Estimated by a model fitted to DFT

According to ML-estimated HSE06, interstitial F with B occupying one Si site as its nearest neighbour in 4H-SiC has a complex binding energy with E_F at mid-gap of 0.66 eV.
According to ML-HSE06, Ti occupying one Zr site as a nearest neighbour of N on the O sublattice in HfZrO4 (Pc) (an ordered alloy) has a binding energy at E_F = mid-gap of 0.21 eV.
According to estimated HSE06, substitutional Sb on the Ga site adjacent to Sb on the Ga sublattice in In0.5Ga0.5As, with In and Ga in alternate (001) planes (the real alloy is mostly random) (remark: shallow levels aren't counted) has a ε(+4/+3) referenced to the valence band edge of 0.38 eV.
At the ML-predicted r2SCAN level, W on interstitial sites, q = +1 in MoS2 (bulk 2H) shows a migration barrier of 1.24 eV.